Rough figures, taken from calculations and perturbed at random

Q: What does approximate HSE06 give for C in place of one O atom next to Mg replacing a Hf atom in monoclinic HfO2?
A: The neutral complex dissociation energy is 5.07 eV.